Estimates, from a fitted model

compound | ML-estimated band gap energy [eV]
NaGd₂Pb₂SCl₉: 3.7
CsCe1.92Pd0.08CuSe4: 1.5
CuCd₂InO₄: 1.9
Cu₁.₇₅K₀.₂₅O: 2.1
Se₂Al₀.₉₇Ga₀.₀₃: 2.2
CsPbBr1.03Cl1.97: 2.7
CuGa0.9In0.1Se2: 1.6
NaAsSnS₅: 2.2
LiCl₀.₁Br₀.₉: 7.3
Cu₀.₈₅Li₀.₁₅Br: 3.2
Te₂Pb₂O₇: 3.0
V₁.₉₇Ho₀.₀₃O₅: 2.2
Mg₀.₅Ni₀.₅O: 4.1
CsRb₄Zr₂MnCl₁₅: 3.7
Li₂Mo(I₂O₇)₂: 3.2
MgTa1.84As0.16O6: 4.3